Approximate values: calculated results with some random noise added.

Using approximate hybrid DFT (HSE06), we find that the segregation energy from bulk Al0.25Ga0.75N for Cu_i at the Al0.25Ga0.75N/GaN(0001) heterointerface (2D concentration of 2.85×10¹⁴ atoms per cm²) is -0.08 eV.
For the Mg-B pair (Mg_B–B_N) in h-BN (P6_3/mmc) (remark: B_N–Mg_B(-3) has rearranged away from the named sites; B_N–Mg_B(-3) may not be converged), the E_b (energy released on pairing) for B_N^{2-} + Mg_B^{1-} -> (B_N–Mg_B)^{3-} expected from approximate PBE0 is about 0.11 eV.
For a system consisting of arsenic substituted for phosphorus at the interface of In0.5Al0.5P grown on In0.5Ga0.5P(001) (2D concentration of 1.55×10¹⁴ atoms per cm²), the approximate DFT (r2SCAN) shift of the VBO and CBO (In0.5Al0.5P − In0.5Ga0.5P) is about 0.00 eV.
When the H-Cl pair (H_i–Cl_Se) in sphalerite SeZn is treated with approximate hybrid DFT (HSE06), the E_b (energy released on pairing) for neutral defects is about 2.40 eV.
When tellurium substituted for arsenic at the interface of Al0.5Ga0.5As grown on GaAs(001) (2D concentration of 0.78×10¹⁴ atoms per cm²) is treated with approximate DFT (r2SCAN), the segregation energy from bulk GaAs is 0.01 eV.
Checked the approximate r2SCAN with HSE06 band edges φ_Bp for AuTi on amorphous SiO2 (remark: a learned potential made the glass; doubtful) and got about 5.23 eV.
For the valence band offset ΔE_v (positive if lower in the second layer) of the GaAs0.8125Sb0.1875/In0.3125Al0.6875As0.5Sb0.5 heterojunction, pseudomorphic on InP(001), approximate HSE06+SOC yields 0.00 eV.
At the approximate HSE06+SOC level, the conduction band offset ΔE_c (positive if lower in the first layer) for the Si0.71875Ge0.25Sn0.03125/Si0.5Ge0.5 heterojunction, pseudomorphic on Si0.5Ge0.5(001) is about -0.02 eV.
For a system consisting of the Ti-N pair (Ti_Zr–N_O) in m-O2Zr, the approximate DFT (r2SCAN) E(d = 4.52 Å) − E(nearest pair) for q = -1 (lowest found) is about 0.2 eV.
For the vacancy-B pair (V_N–B_Si) in sinoite (N2OSi2) (remark: B_Si–v_N can rearrange into a lower defect; v_N(0) can rearrange into a lower defect; v_N can rearrange into a lower defect), the E_b (energy released on pairing) for neutral defects expected from approximate hybrid DFT (HSE06) is 4.92 eV.
